# Predictions of a model fitted to DFT for materials that may not exist (not simulated directly)

We ran an ML model of a dielectric-dependent hybrid + spin-orbit coupling on the LaGaO3–SrxPb1−xTiO3 (x = 0.5) heterointerface, pseudomorphic on PbTiO3(001) (remark: this method failed a lab check) and found that its conduction-band offset (second layer minus the first layer) is -2.05 eV. When LaBiO2Cl2 [P4mm] is calculated with ML-r²SCAN, the conduction-band effective mass is 0.41 m₀. We ran ML-r²SCAN on YCrOSe2 [P-3m1, No. 164] and found that its formation enthalpy is -2.03 eV per atom. We ran ML-r²SCAN on an isolated Sn solute atom in antimony [Im-3m, No. 229] and found that its heat of solution ΔH_sol from the pure element is -0.04 eV. When Be6In5Bi3TeSe20 [P31, No. 144] is calculated with ML-r2SCAN and r2SCAN+rVV10, the ε(0) is 16.6. When the interface between Pd3Ni and amorphous Al2O3 is calculated with ML-r²SCAN (remark: a learned potential made the glass), the work of adhesion W_ad for rigid separation is 1.22 J m⁻². We ran ML-r²SCAN on La3Zn4Ge4 [C2/m, No. 12] and found that its free-carrier plasma frequency is 2.65 eV. When Ca5Zr5Ga3Fe3O2 [P4/mmm, No. 123] is calculated with ML-r²SCAN, the G is 47.3 GPa. When a B2 TiTc(110)/sulvanite-type Cu3VSe4(100) stack is calculated with ML-r2SCAN+rVV10 (remark: this method failed a lab check), the work of separation W_sep is 2.07 J m⁻². We ran ML-GGA-PBEsol on In6Hf3Zr6N13 [P2/m, No. 10] and found that its predicted band gap is 0.00 eV. We ran ML-HSE on NiGeRuO5 [Pnma, No. 62] and found that its high-frequency dielectric constant is 4.94. When a (0001) slab of Ag3Pt7B2 [R-3m, No. 166] is calculated with ML-r²SCAN, the vacuum work function is 4.96 eV. We ran ML-r²SCAN on SrIrAuGa2 [P4/nmm, No. 129] and found that its G is 25.9 GPa. When S69Ge31 glass is calculated with an ML model of a learned potential, the volumetric mass density is 2.34 g/cm3. We ran ML-vdW-DF3-opt2 on Y4CCl5 [C2/m, No. 12] and found that its predicted band gap is 0.00 eV. We ran ML-HSE06 + spin-orbit coupling on the MgS–InxAl1−xAs (x = 0.8125) heterointerface, pseudomorphic on InP(001) (remark: this method failed a lab check) and found that its valence-band offset (first layer minus the second layer) is -2.21 eV.